Estimated by a model fitted to DFT

ML-predicted HSE06 gives As on Si's site next to interstitial Mn in 4H-SiC an energy released by the reaction As_Si(+1) + Mn_i(+2) → As_Si–Mn_i(+3) of -1.05 eV.
surrogate HSE06 predicts that Pd occupying one Si site directly beside B on the Si sublattice in silicon has a binding energy (positive if they attract) (Fermi level at the valence band's top) of 0.71 eV.
surrogate HSE06 gives the Na_Hf-W_Hf complex in monoclinic HfO2 (space group P21/c) a complex binding energy, Na_Hf(0) + W_Hf(+2) → Na_Hf–W_Hf(+2) of 0.31 eV.
estimated HSE06 predicts that the F_i-Ga_i pair in wurtzite GaN has an energy gain upon F_i(-1) + Ga_i(+1) → F_i–Ga_i(0) of 1.11 eV.